Compound  Space group  Case  Method  Remark  Result
LiGaSCl2  #71  -  ML-HSE06  -  ΔE_f -1.3 eV/atom
a-Ta0.6Sc0.4O2.1–GaN interface  -  -  ML-r²SCAN with hybrid band edges  a learned potential made the glass; this method failed a lab check  conduction-band offset ΔE_c (Ta0.6Sc0.4O2.1 relative to GaN) 1.6 eV
CsIn2S3(010) slab  #63  from the bulk band edges  ML-HSE06  -  ionization energy 4.9 eV
Cs2NaSb(10-10) slab  #194  from the bulk band edges  ML-r²SCAN+rVV10  -  ionization energy 2.1 eV
Mg3Ga2Se6  #146  -  ML-r2SCAN  -  G-modulus 18 GPa
ScZr2Ru4Al  #166  -  ML-r2SCAN  -  G-modulus 82 GPa
amorphous SiO2/HfO2 with a mixed-oxide dipole layer (75% Be, 25% P)  -  -  ML-r2SCAN  a learned potential made the glass; this method failed a lab check; the HfO2 is largely crystalline  threshold voltage shift 0.02 V
Rb8Ni3H12I2  #221  -  ML-HSE06  -  estimated energy band gap 3.6 eV
Ba2SrAmRhO6  #2  -  ML-r2SCAN  -  average linear thermal expansion coefficient at room temperature 11 ×10⁻⁶ K⁻¹
Sr3MgFeIr3  #194  -  ML-PBEsol  -  intrinsic resistivity at 300 K 58 μΩ-cm
a-Co81Ti7B12 (at.%)  -  -  ML-r2SCAN  a learned potential made the glass  mass density ρ_m 8.2 g/cm3
hexagonal Si3N4(10-10) on Zn2SiO4(12-3-1), coincidence cell 2  -  -  ML-r²SCAN+rVV10  this method failed a lab check  work of separation W_sep 2.6 J m-2